Properties predicted by machine learning for materials that may not exist.

We ran ML-r2SCAN on hexagonal PtPd5VCe(21-30) surface (space group P-6m2, hexagonal) and found that its E_surf is 1.63 J m⁻².
We ran ML-HSE06 on tetragonal InCu2BSe4 (space group I-4, tetragonal) and found that its estimated bandgap is 1.73 eV.
We ran ML-HSE06 on the (103) surface of CsSrFeCo2F10 (space group P4/mnc) (from the bulk band edges) and found that its ionization energy is 7.24 eV.
We ran ML-RPBE on monoclinic RuMnBa2O6(201) surface (space group C2/m, monoclinic) and found that its RPBE ΔE_ads(*Cl) is -1.51 eV.